A machine-learned model estimated all of the following values to approximate the stated functional; they are not calculations or measurements. Some random noise has been added.

System: substitutional Pt neighboring Li at an interstitial site ($\mathrm{Pt_{Si}}$–$\mathrm{Li_{i}}$) in elemental silicon-I; functional: ML-predicted HSE06; association energy (energy cost of separating the pair) for neutral defects: 1.8 eV.
System: the complex formed by the N interstitial and the Ru interstitial in zinc-blende Si0.5Ge0.5 (an ordered alloy); functional: ML-predicted HSE06; pair binding energy (positive if bound) for neutral pair from neutral constituents: 1.51 eV.
For an extra Na atom between lattice sites held at the dopant-decorated vacancy BeV in α-Ge (remark: all defects neutral), the binding energy of the added interstitial at the ML-predicted HSE06 level of theory is about 2.2 eV.
With the ML-predicted HSE06 functional, the binding energy for neutral defects (isolated defects minus complex) for interstitial Hf next to interstitial Mo in diamond cubic Si (Fd-3m) works out to 1.3 eV.
